A fitted model's guesses:

According to ML-r²SCAN with HSE06 band edges, the interface between VSb2 and InP (110) (remark: this method failed a lab check) has an n-SBH of 0.40 eV.